Machine-learning estimates, not calculations

1. CrSi₂(101̄0) (P6₂22) grown on NaI(100) (Fm3̄m): ML-predicted r²SCAN+rVV10 ideal work of separation 0.65 J/m^2
2. Pnnm Pd2B(010) on Fm-3m YH2(111): ML-predicted r²SCAN+rVV10 ideal work of separation 2.25 J/m^2
3. SrPd₂(111) (Fd3̄m) grown on Ga₂O₃(0001) (R3̄c): ML-predicted r²SCAN+rVV10 (remark: this method failed a lab check: work of separation) ideal work of separation 1.81 J/m^2
4. Pbcn W2C(111) on I41/a CaMoO4(101): ML-predicted r²SCAN+rVV10 (remark: this method failed a lab check: work of separation) ideal work of separation 1.58 J/m^2
5. Cr₃C₂(101) (Pnma) grown on MoS₂(0001) (P6₃/mmc): ML-predicted r²SCAN+rVV10 (remark: this method failed a lab check: work of separation) ideal work of separation 1.11 J/m^2
6. F-43m ZnSe(111)A on Fm-3m Li3Sb(111): ML-predicted r²SCAN+rVV10 ideal work of separation 0.94 J/m^2
7. Ca₂SnO₄(010) (Pbam) grown on InGaN₂(010) (Pmc2₁) [wurtzite (10-10)]: ML-predicted r²SCAN+rVV10 ideal work of separation 1.69 J/m^2
8. Im-3m Li(100) on Cmc21 K2Se3(010): ML-predicted r²SCAN+rVV10 (remark: this method failed a lab check: work of separation) ideal work of separation 2.62 J/m^2
9. Na(111) (Im3̄m) grown on V₂GaC(0001) (P6₃/mmc): ML-predicted r²SCAN+rVV10 ideal work of separation 1.5 J/m^2
10. Cd(0001) on ζ-Fe2N-structured W₂C(111): ML-predicted r²SCAN+rVV10 (remark: this method has passed no lab check, and failed one on pairs that react) ideal work of separation 2.24 J/m^2
11. I41/amd YSi2(103) on R-3m Ti5Al2C3(0001): ML-predicted r²SCAN+rVV10 ideal work of separation 3.6 J/m^2
12. Pnma LaBO3(100) on Cmc21 Bi2SiO5(110): ML-predicted r²SCAN+rVV10 ideal work of separation 1.05 J/m^2
13. V(110) on Ta2Si(112) (CuAl2 structure): ML-predicted r²SCAN+rVV10 (remark: this method has passed no lab check, and failed one on pairs that react) ideal work of separation 4.7 J/m^2
14. SrO(100) (Fm3̄m) grown on Ca₄Sb₂O(001) (I4/mmm): ML-predicted r²SCAN+rVV10 ideal work of separation 0.58 J/m^2
15. CoPt(001) (P4/mmm) grown on OsAs₂(101) (Pnnm): ML-predicted r²SCAN+rVV10 (remark: this method failed a lab check: work of separation) ideal work of separation 3.24 J/m^2
16. SiO₂(011̄1) (P3₂21) grown on AlF₃(112̄0) (R3̄c): ML-predicted r²SCAN+rVV10 ideal work of separation 1.77 J/m^2